{"compound": "trigonal MgBr2(0001)/trigonal Pr2O2Se(0001) interface", "method": "ML-r2SCAN+rVV10", "interfacial dipole [eV]": -0.4}
{"compound": "MnF4", "space_group": "P212121", "method": "ML-r2SCAN+U", "effective hole mass for density of states calculations [m₀]": 18}